Machine-learning estimates for materials that may not exist (not first-principles results).

crystal	space group	system	theory	result
Nb5H	Cmmm, no. 65	-	ML-DFT (r2SCAN)	shear modulus μ 38 GPa
Ba4As2S	Cc	(021) surface	ML-r2SCAN+rVV10	specific surface energy 0.7 J/m2
ZrPd3/O-terminated diamond(001) contact	-	-	ML-DFT (r2SCAN)	specific interface energy γ_i -2.3 J/m2
Ca4HfP2Se3	P-1, no. 2	(101)-oriented surface, from the bulk band edges	ML-r2SCAN+rVV10	ionisation energy 4.0 eV
CeCGa6	P4/mmm, no. 123	(001)-oriented surface	ML-DFT (r2SCAN)	specific surface energy 1.0 J/m2
MgIn5Ni3Ag	Pm-3m, no. 221	(111)-oriented surface	ML-DFT (r2SCAN)	vacuum work function 4.1 eV
Li2SrAlN3	Pbca, no. 61	-	ML-DFT (r2SCAN)	average electron effective mass 1.0 mₑ
CoPt2Ga6	P-31m	-	ML-r2SCAN+rVV10	compression modulus 127 GPa